Surrogate-model predictions:

| Compound | Space group | Functional | Hole effective mass [m_e] |
|---|---|---|---|
| La₂Mg₃N₄ | C2/m | ML-DFT (r2SCAN) | 1.2 |